CaGa2GeRu2 [#11] by ML-r2SCAN meta-GGA → zero point energy 32.3 meV/atom
CaCuGa [Imm2] by ML-r2SCAN meta-GGA → elastic constant (C12) 28 GPa